Output of a DFT surrogate for real and hypothetical materials.

compound	space group	functional	refractive index n (λ = 589 nm)
MgGeSe₂	P3m1	ML-r2SCAN+rVV10 shifted to the HSE06 gap	3.59